{"formula": "rhombohedral FeSb3O6", "sg": "R3c", "xc": "ML-DFT (r2SCAN)", "E_f [eV/atom]": -1.39}
{"formula": "rhombohedral Mg2ZrZn9", "sg": "R-3m", "xc": "ML-DFT (r2SCAN)", "E_f [eV/atom]": -0.16}